Compound & Method & ΔE$_{v}$ (LiC relative to ScN) [eV] \\
\hline
orthorhombic LiC(101) deposited on cubic ScN(100) & ML-r2SCAN+rVV10 with HSE06 band edges & -2.70 \\